Estimates, from a fitted model

For each compound: ML-estimated band gap [electron volts]; ML-estimated hardness [GPa]
barium rhenium oxide Ba$_{11}$Re$_4$O$_{24}$ 1.99 5.4
Hf6H18SiP2Cl4 2.68 3.0
Rb0.28Cs0.72PbI3 1.91 0.44
RbCaC$_3$N$_3$ 6.31 1.6
barium calcium tin oxide Ba$_{0.7}$Ca$_{0.3}$SnO$_3$ 3.77 10
LiYSn3Te5 0.51 1.3
SnS$_{0.57}$Se$_{1.43}$ (space group P$\bar{3}$m1) 1.37 1.6
Rb$_2$Sn(PSe$_3$)$_2$ 2.01 0.9